crystal	space group	method	shear modulus of elasticity [GPa]
MnCaCrF7	P21/c	ML-r²SCAN+U	27.9
LuBiI6	R3	ML-r2SCAN	4.54
orthorhombic CaInPdRh	Pnnm, orthorhombic	ML-r2SCAN	35.6
monoclinic Ag20B10Pd10Rh2Ru3	Pm, monoclinic	ML-r2SCAN	44.6
orthorhombic Ge5La2Zn3	Ibam, orthorhombic	ML-r2SCAN	28.7
monoclinic Al4Au16Ga3Sr2	C2/m, monoclinic	ML-r2SCAN	25.6
tetragonal CGe14Mg7Ta2	P4/mbm, tetragonal	ML-r²SCAN+rVV10	36.7
tetragonal B2FeRuSi2	P-4m2, tetragonal	ML-r2SCAN	128
rhombohedral As2SrTh	R-3m, rhombohedral	ML-r²SCAN+rVV10	42.7
orthorhombic ordered K6In1.5Ga1.5O4	Pmc21, orthorhombic	ML-r2SCAN	12.0
orthorhombic NiRhV	Pmmn, orthorhombic	ML-r2SCAN	89
trigonal Ge2O	P-3m1, trigonal	ML-r2SCAN	39.1
hexagonal BaLiSb	P-6m2, hexagonal	ML-r2SCAN	23.0
tetragonal CoGaPb8Pt7Rh7	P4mm, tetragonal	ML-r2SCAN	44.2
orthorhombic BeH4K2	Pnma, orthorhombic	ML-r2SCAN	12.9
monoclinic GaC4B2H4Cl3	C2/c, monoclinic	ML-r²SCAN+rVV10	9.3
tetragonal MgO11Ti2Y4	P4/m, tetragonal	ML-r2SCAN	73
monoclinic Si3Y4	C2/m, monoclinic	ML-r²SCAN+D4	47.8
monoclinic GeS3Si	P21/c, monoclinic	ML-r²SCAN+rVV10	13.4
orthorhombic AgLa2S5Y	Cmc21, orthorhombic	ML-r²SCAN+rVV10	34.7
monoclinic BaLaPd2	P21/m, monoclinic	ML-r2SCAN	15.5
hexagonal LaPd6Rh	P63/mmc, hexagonal	ML-r2SCAN	43.7
cubic ordered Hf3Al0.5Ga1.5Zn4	Fm-3m, cubic	ML-r2SCAN	70
hexagonal TeTi	P-6m2, hexagonal	ML-PBEsol	61
monoclinic Co4GaMn	Pm, monoclinic	ML-r2SCAN	81
EuNdRhIrO6	R3	ML-r2SCAN	65
BaAlO(AsO4)	C2/c	ML-r²SCAN+rVV10	47.3
orthorhombic B2HfNi	Cmcm, orthorhombic	ML-r2SCAN	182
monoclinic LiSe2Sn	Cm, monoclinic	ML-r²SCAN+rVV10	11.3
orthorhombic BiLaS3	Pnma, orthorhombic	ML-r2SCAN	27.5
MoCrAl3Si	P2/c	ML-r2SCAN	84
Ti3Cu2Zn	P4mm	ML-r2SCAN	60